Within ML-DFT-r2SCAN, CaAg2GeS4 in I-42m is found to have a largest longitudinal e of 0.57 C/m². Within ML-DFT-r2SCAN, MgBeSeS in P3m1, trigonal is found to have a largest longitudinal e of 0.36 C/m². Within ML-DFT-r2SCAN, KBaNa3B3H15 in Pna2_1, orthorhombic is found to have a largest longitudinal e of 0.15 C/m². Within ML-r2SCAN+rVV10 and r2SCAN, BaSrMgSbP in P-6m2, hexagonal is found to have a largest longitudinal e of 0.35 C/m². Li3TaSe4 in P-43m, cubic was studied in ML-r2SCAN+rVV10 and r2SCAN, where its largest longitudinal e equals 0.07 C/m². Within ML-PBEsol+U, RuOsBe2Ge2 in P4mm is found to have a largest longitudinal e of 0.49 C/m². SrTiCo2O6 in C2, monoclinic was studied in ML-DFT-r2SCAN, where its largest longitudinal e equals 0.38 C/m². LaY3Sm4O12 in Pm, monoclinic was studied in ML-DFT-r2SCAN, where its largest longitudinal e equals 0.40 C/m². Ca2CrVO7 in Cm, monoclinic was studied in ML-r2SCAN+U and HSE06, where its largest longitudinal e equals 0.29 C/m². Within ML-DFT-r2SCAN, BiYS3 in R3c, rhombohedral is found to have a largest longitudinal e of 1.63 C/m². Within ML-DFT-r2SCAN, TaCoSn in F-43m is found to have a largest longitudinal e of 1.45 C/m². Within ML-r2SCAN+U and HSE06, Zn3CuAl8O16 in P-4m2, tetragonal is found to have a largest longitudinal e of 0.05 C/m². LaY2Ag3F12 in P3, trigonal was studied in ML-r2SCAN and HSE06, where its largest longitudinal e equals 0.44 C/m². Within ML-r2SCAN+rVV10 and PBEsol+U, Li4Hg4AsP3S16 in I-4, tetragonal is found to have a largest longitudinal e of 0.31 C/m². CdHgTe2 in P-4m2, tetragonal was studied in ML-r2SCAN+rVV10 and r2SCAN, where its largest longitudinal e equals 0.10 C/m². GeHf(SeO4)3 in R3c, rhombohedral was studied in ML-r2SCAN+U and HSE06, where its largest longitudinal e equals 0.27 C/m².